Machine-learning estimates, not calculations

* m-HfO₂, Te_{O}–Fᵢ center: estimated HSE06 hybrid DFT binding energy Eb (isolated defects minus complex) for Te_{O}[4+] + Fᵢ[-] -> (Te_{O}-Fᵢ)[3+] 2.43 eV
* 4H-SiC, K_{Si}–Nᵢ center: surrogate HSE06 hybrid DFT binding energy Eb (isolated defects minus complex) for neutral defects 2.15 eV
* alpha-quartz SiO₂ (space group P3₂21), Fe_{Si}–Mg_{Si} center: ML-HSE06 hybrid DFT binding energy Eb (isolated defects minus complex) for neutral defects 1.96 eV
* monoclinic ZrO₂, Cu_{Zr}–P_{O} center: surrogate HSE06 hybrid DFT binding energy Eb (isolated defects minus complex) for Cu_{Zr}[2-] + P_{O}[4+] -> (Cu_{Zr}-P_{O})[2+] 4.53 eV
* diamond cubic Si (space group Fd-3m), Pd on Si's site next to interstitial C: ML-predicted HSE06 hybrid DFT binding energy Eb (isolated defects minus complex) for Pd_{Si}[+] + Cᵢ[0] -> (Pd_{Si}-Cᵢ)[+] 1.42 eV
* alpha-Al2O3 (space group R-3c), Fe on Al's site next to Fe on Al's site: surrogate HSE06 hybrid DFT binding energy Eb (isolated defects minus complex) for EF at the VBM -1.36 eV
* GaN, Ba_{Ga}–C_{N} center: ML-estimated HSE06 hybrid DFT (remark: shallow levels aren't counted) (4+/2+) thermodynamic transition level above the valence band edge 0.54 eV